Surrogate-model predictions

[estimated HSE06] 2H-aluminium nitride, Mn substitutional on Al next to an O substitutional on N (remark: shallow levels aren't counted): donor level (+/0) above E_v = 1.54 eV
[surrogate HSE06] beta-gallium sesquioxide, Zn substitutional on Ga next to F at an interstitial site (remark: shallow levels aren't counted): donor level (+/0) above E_v = 0.51 eV
[ML-predicted HSE06] m-hafnium(IV) oxide, C substitutional on O next to Cr at an interstitial site (remark: shallow levels aren't counted): double donor level (2+/+) above E_v = 2.48 eV
[ML-estimated HSE06] HfZrO4 in Pc, Al on Zr's site next to interstitial Co, an ordered alloy (remark: shallow levels aren't counted): acceptor level (0/−) above E_v = 4.41 eV
[estimated HSE06] diamond cubic elemental silicon, Cl at an interstitial site next to Co at an interstitial site (remark: shallow levels aren't counted): double donor level (2+/+) above E_v = 0.57 eV
[ML-predicted HSE06] wurtzite gallium mononitride, Co at an interstitial site next to the Ga self-interstitial (remark: shallow levels aren't counted): donor level (+/0) above E_v = 2.98 eV
[ML-HSE06] monoclinic zirconium(IV) oxide, Ba substitutional on Zr next to a Si substitutional on Zr (remark: shallow levels aren't counted): donor level (+/0) above E_v = 0.6 eV
[ML-predicted HSE06] alpha-aluminum(III) oxide, Fe substitutional on Al next to Co at an interstitial site (remark: shallow levels aren't counted): donor level (+/0) above E_v = 3.95 eV
[surrogate HSE06] 3C-carborundum in F-43m, #216, F substitutional on C next to a S substitutional on C (remark: shallow levels aren't counted): triple donor level (3+/2+) above E_v = 1.7 eV
[ML-predicted HSE06] zinc-blende ZnS in F-43m, #216, Ca substitutional on Zn next to Li at an interstitial site (remark: shallow levels aren't counted): transition level (+/−) above E_v = 3.17 eV
[surrogate HSE06] zircon-type hafnium(IV) silicate, Be at an interstitial site next to N at an interstitial site (remark: shallow levels aren't counted): double donor level (2+/+) above E_v = 1.67 eV
[ML-estimated HSE06] β-trisilicon tetranitride, Mn substitutional on Si next to a S substitutional on N (remark: shallow levels aren't counted): triple acceptor level (2−/3−) above E_v = 5.6 eV
[ML-predicted HSE06] 2H-moly disulfide in P63/mmc, #194, Mg substitutional on Mo next to a P substitutional on Mo (remark: shallow levels aren't counted): triple acceptor level (2−/3−) above E_v = 1.07 eV
[ML-HSE06] wurtzite zinc monoxide, Li substitutional on Zn next to Mn at an interstitial site (remark: shallow levels aren't counted): donor level (+/0) above E_v = 2.22 eV
[ML-HSE06] rutile tin(IV) oxide in P42/mnm, #136, Hf substitutional on Sn next to an In substitutional on Sn (remark: shallow levels aren't counted): acceptor level (0/−) above E_v = 0.75 eV
[ML-predicted HSE06] alpha-quartz SiO2 in P3221, interstitial Cu next to interstitial Na (remark: shallow levels aren't counted): triple donor level (3+/2+) above E_v = 0.91 eV
[surrogate HSE06] zinc-blende Si0.5Ge0.5, antisite Si on the Ge sublattice next to Mn at an interstitial site, ordered mixed crystal (remark: shallow levels aren't counted): donor level (+/0) above E_v = 0.87 eV
[ML-HSE06] bixbyite diindium trioxide in Ia-3, #206, S substitutional on O next to an In-site vacancy (remark: shallow levels aren't counted): transition level (5+/3+) above E_v = 1.4 eV
[ML-predicted HSE06] cubic zinc telluride, Be substitutional on Zn next to a Zr substitutional on Zn (remark: shallow levels aren't counted): transition level (2+/0) above E_v = 1.27 eV
[ML-HSE06] α-tin(II) oxide, K substitutional on Sn next to a Mg substitutional on Sn (remark: shallow levels aren't counted): acceptor level (0/−) above E_v = 0.15 eV
[surrogate HSE06] cubic diamond (carbon), substitutional N dopant next to Fe at an interstitial site (remark: shallow levels aren't counted): acceptor level (0/−) above E_v = 4.72 eV
[ML-predicted HSE06] rutile titanium(IV) oxide, Ga substitutional on Ti next to a Sn substitutional on Ti (remark: shallow levels aren't counted): acceptor level (0/−) above E_v = 0.32 eV
[ML-estimated HSE06] cuprite red copper oxide, N substitutional on O next to Be at an interstitial site (remark: shallow levels aren't counted): donor level (+/0) above E_v = 1.79 eV